Machine-learning estimates for known or invented materials.

[ML-DFT-r2SCAN] Cu2CdSiSb2Te2 (space group #5), (101) surface, from the bulk band edges: IP = 4.83 eV
[ML-DFT-HSE06] SrMn2As2 (space group #164), (01-12) surface, from the bulk band edges: IP = 4.01 eV
[ML-DFT-HSE06] Pb5O2(PO4)2 (space group #2), (1-11) surface, from the bulk band edges: IP = 6.23 eV
[ML-DFT-HSE06] strontium orthoarsenate (space group #166), (0001) surface, from the bulk band edges: IP = 5.70 eV
[ML-DFT-HSE06] Cu2BeO4 (space group #62), (001) surface, from the bulk band edges: IP = 7.92 eV
[ML-DFT-HSE06] MgAu2SnS4 (space group #111), (001) surface, from the bulk band edges: IP = 5.83 eV
[ML-DFT-HSE06] Mg2IrO4 (space group #20), (010) surface, from the bulk band edges: IP = 5.66 eV
[ML-DFT-HSE06] ZnCdTe2 (space group #115), (112) surface, from the bulk band edges: IP = 5.65 eV
[ML-DFT-HSE06] BaMg2Sb2 (space group #164), (0001) surface, from the bulk band edges: IP = 4.19 eV
[ML-DFT-r2SCAN] lithium hexahydroxostannate (space group #14), (001) surface, from the bulk band edges: IP = 6.65 eV
[ML-DFT-HSE06] In7Sb24AsS48 (space group #8), (11-1) surface, from the bulk band edges: IP = 5.91 eV
[ML-r2SCAN+rVV10] Ca4As2O (space group I4/mmm), (103) surface, from the bulk band edges: IP = 2.24 eV
[ML-DFT-r2SCAN] 6H-perovskite Ba3MgSb2O9, (10-12) surface, from the bulk band edges: IP = 6.03 eV
[ML-DFT-HSE06] zinc carbonate (space group #167), (0001) surface, from the bulk band edges: IP = 7.66 eV
[ML-DFT-r2SCAN] pyrochlore holmium pyrogermanate, (210) surface, from the bulk band edges (remark: 4f levels left out): IP = 6.76 eV
[ML-r2SCAN+rVV10] SeS7O16 (space group Cmce), (100) surface, from the bulk band edges: IP = 7.45 eV